SrTiO<sub>3</sub>/CaHf<sub>0.25</sub>Sn<sub>0.75</sub>O<sub>3</sub> interface on PrScO<sub>3</sub>(001) by an ML model of a dielectric-dependent hybrid+SOC (remark: this method failed a lab check) → valence band offset of SrTiO<sub>3</sub> with respect to CaHf<sub>0.25</sub>Sn<sub>0.75</sub>O<sub>3</sub> 1.06 eV
monoclinic La2 Mg14 Sc5 Sm3 (C2/c, monoclinic) by ML-PBEsol → ΔH<sub>f</sub> -0.03 eV/atom